Predictions of a model fitted to DFT for materials that may not exist (not calculations):

Calculations on Ta2Se3(10-1) [P2_1/m] on C(100) [Fd-3m] with ML-r2SCAN+rVV10 (remark: this method failed a lab check) yield a work of separation of 0.99 J/m².

Calculations on Au2O3(100) [Fdd2] on TaN(100) [Fm-3m] with ML-r2SCAN+rVV10 (remark: this method failed a lab check) yield a work of separation of 4.83 J/m².

Calculations on Pnma NiGe(001) on Pm-3m NiAl(110) with ML-r2SCAN+rVV10 (remark: this method failed a lab check) yield a work of separation of 2.57 J/m².

Calculations on Fd-3m Si(111) on I4/mmm Sr4P2O(001) with ML-r2SCAN+rVV10 (remark: this method failed a lab check) yield a work of separation of 1.38 J/m².

Calculations on Ru(0001) [P6_3/mmc] on GeAsSe(001) [Pnna] with ML-r2SCAN+rVV10 (remark: this method failed a lab check) yield a work of separation of 1.86 J/m².

Calculations on CaTiO3(001) [Pnma] on CuInSe2(110) [I-42d] with ML-r2SCAN+rVV10 (remark: this method failed a lab check) yield a work of separation of 0.90 J/m².

Calculations on I4/mmm Bi2O2Se(101) on Fm-3m CdF2(111), fit 3 with ML-r2SCAN+rVV10 (remark: this method failed a lab check) yield a work of separation of 0.42 J/m².

Calculations on Rb2SnCl6(110) [Fm-3m] on CuInSe2(110) [I-42d] with ML-r2SCAN+rVV10 (remark: this method failed a lab check) yield a work of separation of 0.27 J/m².